Rough figures, taken from calculations and perturbed at random.

When He hopping between interstitial positions in BN (#216, zinc-blende, net charge 0) is treated with approximate HSE06, the 3D migration energy barrier Em is about 2.68 eV.
We report the approximate r2SCAN+rVV10 work of separation for Co(0001) on MgF2(101) (rutile structure) (remark: this method failed a lab check: a work of adhesion's change between two substrates) as about 0.10 J/m^2.
The segregation energy per defect for a (11-23) grain boundary in Ru with C in hole 2 and its roomy atom taken out and O for its tight atom, according to approximate r2SCAN (VASP, on a learned potential's structure, cutoff ev: 450, mesh ang: 32, semicore: True), is -1.4 eV.
Approximate HSE06 metastable transition level (+6/+5) below Ec for the complex formed by Sn replacing In and C replacing O in bixbyite In2O3 (remark: C_O–Sn_In(+5) may not be converged): about 2.07 eV.
The short answer is that the approximate r2SCAN+rVV10 with HSE06 band edges conduction band offset Ec(BN) − Ec(LaSF) for F-43m BN(100) on P4/nmm LaSF(001) is about 3.5 eV.
According to approximate HSE06 with spin–orbit coupling, the segregation energy E_seg from the bulk for Si0.5Ge0.5 contacted by amorphous Ti0.50(Si,Ge)0.50 (sample 7) with As in place of Ge at site 2 of plane 1 (neighboring atoms: 2 Ge, 2 Si) equals about -0.95 eV.
The table lists the approximate r2SCAN donor level (+1/0) above Ev for the complex formed by Cu in an interstitial position and N replacing O in quartz (SiO2) (#154) as about 2.3 eV.
With the approximate HSE06 functional, the double acceptor level (-1/-2) below Ec for the complex formed by Ga replacing Al and C replacing O in alpha-Al2O3 (#167) works out to 2.31 eV.
The value we adopt for the approximate r2SCAN E_bind for (Hf_Al–Mg_Al)⁻¹ from Hf_Al⁰ + Mg_Al⁻¹ (isolated defects minus complex) of Hf on Al's site next to Mg on Al's site in theta-Al2O3 (C2/m) is about -0.31 eV.
Within approximate HSE06 with spin–orbit coupling, the valence band offset Ev(CdS0.625Te0.375) − Ev(Zn0.0625Cd0.9375Se) for CdS0.625Te0.375/Zn0.0625Cd0.9375Se on GaSb(001) comes to about 0.38 eV.
When B migration by the vacancy mechanism in Si (Fd-3m, diamond-cubic, on Si's site, paired with a vacancy of Si, charge -1, unpaired electrons: 2) is treated with approximate HSE06, the highest transition state energy for dopant hopping is 1.90 eV.
As for the GaP/AlP0.8125As0.1875 interface (substrate: GaP(001)), the valence band offset Ev(GaP) − Ev(AlAs0.1875P0.8125) with approximate HSE06 with spin–orbit coupling comes out at about 0.4 eV.
Evaluating the metastable acceptor level (0/-1) below Ec for an Al vacancy in rhombohedral LaAlO3 with approximate HSE06 gives 4.51 eV.
Estimated conduction band offset Ec(PtSe2) − Ec(arsenene) for the 2D heterostructure PtSe2/arsenene (approximate r2SCAN+rVV10 with HSE06 band edges): -0.42 eV.
Checked the approximate PBE0 double donor level (+2/+1) above Ev for the complex formed by Zn replacing Al and Zn replacing Al in corundum (Al2O3) and got about 0.8 eV.
